Values estimated by a neural network for possibly hypothetical materials

With ML-DFT-r2SCAN, we obtain for ScGa24Al7N32 [P1] a ΔEf of -0.90 eV per atom.

Calculations on Mg14Ti7O12N9 [P-3m1] with ML-DFT-r2SCAN yield a ΔEf of -2.46 eV per atom.

With ML-r2SCAN+U, we obtain for NaInRuBr₆ [P-31c] a ΔEf of -0.92 eV per atom.

Calculations on Hf₁₅PtGe₁₆ [Cm] with ML-DFT-r2SCAN yield a ΔEf of -0.63 eV per atom.

With ML-DFT-HSE06, we obtain for Mg₂Sn₃Se₇S [P2₁3] a ΔEf of -0.73 eV per atom.

With ML-DFT-r2SCAN, we obtain for MnCoRhPb [Fm-3m] a ΔEf of -0.08 eV per atom.

Calculations on Al₁₅In₉Cu₄Sn₃Ru₅ [Pmmn] with ML-DFT-r2SCAN yield a ΔEf of -0.27 eV per atom.

With ML-r2SCAN+rVV10, we obtain for Cs₁₂Ba₁₁Sb₅Te₃Au₇ [Cc] a ΔEf of -0.94 eV per atom.